Values estimated by a neural network for real and hypothetical materials (not simulated directly):

Compound  Symmetry  System  Method  Ionization potential [eV]
RaZn$_3$AgF$_{11}$(110) surface  P1  from the bulk band edges  ML-r2SCAN  8.03
GdSc$_{15}$O$_{24}$(110) surface  P1  from the bulk band edges  ML-HSE06  6.55